Approximate values from a learned model for possibly hypothetical materials (not simulated directly):

ML-r2SCAN run on tantalum metal (Ta) in Im-3m, dilute Sn solute finished: impurity solution energy relative to its pure element = -0.36 eV
ML-r2SCAN run on hafnium (Hf) in P6_3/mmc, dilute Rh solute finished: impurity solution energy relative to its pure element = -0.20 eV